Estimated by a model fitted to DFT

film of tetragonal NbP(001) on cubic SrO(100)
functional: ML-predicted r2SCAN+rVV10
remark: this method failed a lab check: work of separation
ideal work of separation: 1.13 J m-2

film of cubic MgO(100) on rhombohedral TlBiS₂(101̄4)
functional: ML-predicted r2SCAN+rVV10
ideal work of separation: 0.47 J m-2

film of hexagonal PtSn(101̄0) on rhombohedral Ti₅Al₂C₃(0001)
functional: ML-predicted r2SCAN+rVV10
ideal work of separation: 3.36 J m-2

film of cubic Ni(100) on tetragonal NbPd₃(001)
functional: ML-predicted r2SCAN+rVV10
ideal work of separation: 5.16 J m-2

film of cubic K(110) on orthorhombic HfSi(001)
functional: ML-predicted r2SCAN+rVV10
ideal work of separation: 0.71 J m-2

film of monoclinic Zn₂V₂O₇(110) on orthorhombic Cu₂HgSiSe₄(010)
functional: ML-predicted r2SCAN+rVV10
ideal work of separation: 0.37 J m-2

film of monoclinic Sr₂Ru₃O₁₀(100) on tetragonal MnPt(101)
functional: ML-predicted r2SCAN+rVV10
ideal work of separation: 2.2 J m-2

film of tetragonal Hf₂Si(001) on cubic TmIn₃(100)
functional: ML-predicted r2SCAN+rVV10
ideal work of separation: 3.15 J m-2

film of cubic ThRh₃(100) on cubic KF(100)
functional: ML-predicted r2SCAN+rVV10
remark: this method failed a lab check: work of separation
ideal work of separation: 0.46 J m-2

film of orthorhombic Ti₆Ge₅(010) on monoclinic AsS₂(100)
functional: ML-predicted r2SCAN+rVV10
remark: this method failed a lab check: work of separation
ideal work of separation: 3 J m-2

Pt(111) on MgCO3(10−14) (calcite structure)
functional: ML-predicted r2SCAN+rVV10
remark: this method failed a lab check: a work of adhesion's change between two substrates
ideal work of separation: 0.57 J m-2

film of tetragonal BaSe₃(100) on cubic BaF₂(111)
functional: ML-predicted r2SCAN+rVV10
ideal work of separation: 0.51 J m-2

film of cubic Nb₃Au(100) on hexagonal Co(0001)
functional: ML-predicted r2SCAN+rVV10
ideal work of separation: 3.97 J m-2

film of cubic YPd₃(100) on rhombohedral NaYS₂(101̄4)
functional: ML-predicted r2SCAN+rVV10
remark: this method failed a lab check: work of separation
ideal work of separation: 1.57 J m-2

Cmcm TaB(010) on P3121 Se(10-10)
functional: ML-predicted r2SCAN+rVV10
remark: this method failed a lab check: work of separation
ideal work of separation: 3.7 J m-2

film of orthorhombic Zr₂Se(110) on orthorhombic ScGe(010)
functional: ML-predicted r2SCAN+rVV10
ideal work of separation: 2.4 J m-2

film of W(111) [Im3̄m] on hexagonal MoN(101̄1)
functional: ML-predicted r2SCAN+rVV10
ideal work of separation: 4.14 J m-2

film of orthorhombic NiSb₂(010) on tetragonal SrWO₄(101)
functional: ML-predicted r2SCAN+rVV10
remark: this method failed a lab check: work of separation
ideal work of separation: 0.39 J m-2

Pd(111)/WB(112)
functional: ML-predicted r2SCAN+rVV10
remark: this method has passed no lab check, and failed one on pairs that react
ideal work of separation: 4.15 J m-2

Co(0001)/LaB₆(111)
functional: ML-predicted r2SCAN+rVV10
remark: this method has passed no lab check, and failed one on pairs that react
ideal work of separation: 2.7 J m-2

film of tetragonal LaSF(001) on rhombohedral NaBiO₃(0001)
functional: ML-predicted r2SCAN+rVV10
ideal work of separation: 0.24 J m-2

film of orthorhombic Al₄CO₄(010) on tetragonal Ca₄P₂O(001)
functional: ML-predicted r2SCAN+rVV10
ideal work of separation: 0.69 J m-2

film of tetragonal VNi₃(001) on hexagonal CdS(112̄0)
functional: ML-predicted r2SCAN+rVV10
remark: this method failed a lab check: work of separation
ideal work of separation: 2.33 J m-2

film of cubic Pd₃Sn(111) on hexagonal Mn₅Ge₃(101̄0)
functional: ML-predicted r2SCAN+rVV10
ideal work of separation: 2.57 J m-2